* pyrochlore Mn2Sc2O7, diffusion of interstitial Sc, ion charge: 3, path: the easiest: ML-HSE06 on a learned potential's paths migration barrier 1.52 eV
* hexagonal Cs3Al2H9 (P63/mmc, #194): ML-DFT-r2SCAN hole mass 2.32 m_e
* monoclinic RbBeGe3Sb7Te18 (P21/m, #11): ML-r2SCAN+rVV10 static dielectric constant 54.5
* β-AlIn0.5Ga0.5O3/β-Al0.75In0.5Ga0.75O3 on β-Al1.25In0.5Ga0.25O3(010): an ML model of a dielectric-dependent hybrid with spin–orbit coupling (remark: this method failed a lab check) hole barrier from the first layer into the second -0.09 eV
* o-Zr3N4, (011) slab, from the bulk band edges: ML-DFT-HSE06 ionization energy 4.88 eV
* hexagonal Sc2AsSe (P63/mmc, #194), (10-10) slab: ML-DFT-r2SCAN adsorption energy of CO by r2SCAN -1.04 eV
* P6/mmm NbAu2(10-10) on R-3m YOF(0001): ML-r2SCAN+rVV10 with HSE06 band edges (remark: this method failed a lab check) electron barrier 1.74 eV
* P-3m1 Ta2C(01-11) on P4/mmm NbIr(100), fit 3: ML-r2SCAN+rVV10 (remark: this method failed a lab check) work of separation 4.72 J/m²
* a-Si8As24Sb11Se57: ML-r2SCAN+rVV10 (remark: a learned potential made the glass) formation energy -0.15 eV/atom
* LaAgOSe (P4/nmm), (100) surface, from the bulk band edges: ML-DFT-r2SCAN ionization energy 4.39 eV
* a-Ga20In15Se65: ML-r2SCAN+rVV10 (remark: a learned potential made the glass) Young's modulus 30.1 GPa
* LiAc2CoO6 (I4/mmm), (110) surface: ML-DFT-r2SCAN ionization energy 4.94 eV
* Ba2ZnO3 (P1): ML-DFT-r2SCAN mean linear thermal expansion at 300 K 12.6 ppm/K
* TiAl(101)/lithiophosphate-structured Li3PO4(010): ML-r2SCAN+rVV10 with HSE06 band edges electron barrier 3.45 eV
* ZnO(10-10) contacted by PdSb2: ML-r2SCAN with HSE06 band edges (remark: this method failed a lab check) electron barrier 0.17 eV
* tetragonal Ca9Zr8Fe3N17 (I4mm, #107): ML-DFT-r2SCAN plasma frequency 1.59 eV
* Y5Si3 (I4/mcm), (100) surface: ML-r2SCAN+D4 work function 3.17 eV
* orthorhombic NaZrCoCu2As4Ir (Pmm2, #25), (001) slab: ML-DFT-r2SCAN surface energy 0.42 J/m2
* rhombohedral Ga7Te10(01-12) on top of spinel Mg2GeO4(110): ML-r2SCAN+rVV10 (remark: this method failed a lab check) work of separation 1.19 J/m²
* rhombohedral C10H18AgN2O8 (R3, #146): ML-r2SCAN+rVV10 mean electron effective mass 10.8 m_e
* tetragonal LaAgO2 (I41/amd, #141): ML-DFT-r2SCAN predicted band gap 1.68 eV
* monoclinic KNa3Ni4H12 (P2, #3): ML-DFT-HSE06 predicted band gap 1.53 eV
* amorphous Si63Ta37 oxynitride with 34% N: an ML model of a learned potential density 4.62 g/cm³
* orthorhombic BaY2TiO6 (Cmc21, #36): ML-DFT-HSE06 predicted band gap 5.38 eV